Estimates, from a fitted model

compound | ML-estimated bandgap [eV]
InH<sub>5</sub>CI<sub>1.06</sub>N<sub>2</sub>Cl<sub>1.94</sub> [Amm2, No. 38]: 2.9
cesium aluminum cadmium telluride CsAl<sub>5</sub>Cd<sub>4</sub>Te<sub>12</sub>: 2.2
Te0.13PbS0.87: 0.46
CeSBr [P4/nmm, No. 129]: 2.5
GaCs<sub>2</sub>AsSe<sub>4</sub>: 2.0
Cs0.95Rb0.05YHgSe3: 2.5
GdGa<sub>3</sub>S<sub>6</sub>: 2.8
Ca<sub>1.95</sub>Ba<sub>0.05</sub>ScSbO<sub>6</sub>: 3.8
PdI1.96Cl0.04O6: 1.3
tin cadmium sulfide Sn<sub>0.001</sub>Cd<sub>0.5</sub>S<sub>1.499</sub>: 2.3
CoIrNdO<sub>6</sub>Zn: 0.44
TlSrAsS<sub>4</sub>: 2.2
ScFe2P3O12 [P63/m]: 3.0
Mo<sub>0.82</sub>W<sub>0.18</sub>O<sub>0.53</sub>Se<sub>1.47</sub>: 1.5
Mg2Ga2Cu4Ge2Se11: 1.7
magnesium nickel oxide Mg<sub>0.04</sub>Ni<sub>0.96</sub>O: 3.8